Within ML-r2SCAN+U, Fe and Li on each other's sites in Li3FeF6 (Pna21) (charge: 0) is found to have a formation energy of a pair of neighbouring anti-site defects of 1.17 eV.

The (001) surface of tetragonal ScAsO<sub>4</sub> (I4<sub>1</sub>/a) was studied in ML-r2SCAN, where its valence band maximum below the vacuum level equals 8.16 eV.